Approximate values from a learned model for known or invented materials (not first-principles results).

With ML-r2SCAN+rVV10 with HSE06 band edges, we obtain for Pm-3m Pd3Sn(100) on I-4 ZnAl2Se4(100) (remark: this method failed a lab check) a Schottky barrier height for holes of 1.35 eV.